Formula, Symmetry, System, Method, Result
Mg2Cd2As2S, No. 166, "neutral sulfur vacancy, under sulfur-rich conditions", ML-r2SCAN+rVV10, formation enthalpy 4.54 eV
Zr6Mn2P, No. 12, (010) slab, ML-r2SCAN, WF 3.65 eV